Surrogate-model predictions for known or invented materials.

ML-r²SCAN+rVV10 run on Bi₂SrB₆S₅ (R3̄m, #166), evaluated at temperature T = 300 K finished: isotope-pure lattice thermal conductivity (LTC) = 5.2 W/m·K
ML-DFT (r2SCAN) run on ScTaO4 (I41/a) finished: average lattice thermal conductivity κ_L at 300 K without isotope scattering (Boltzmann transport equation, r2SCAN) = 3.5 W/m·K
ML-r²SCAN+rVV10 run on ZrAgCsSe₃ (P2₁/m, #11) finished: average lattice thermal conductivity κ_L at 300 K without isotope scattering (Boltzmann transport equation, r2SCAN) = 1.10 W/m·K
ML-r²SCAN+U run on Ag₇Cr₈NaTe₂O₁₄ (R3̄m, #166), evaluated at temperature T = 300 K finished: isotope-pure lattice thermal conductivity (LTC) = 15.7 W/m·K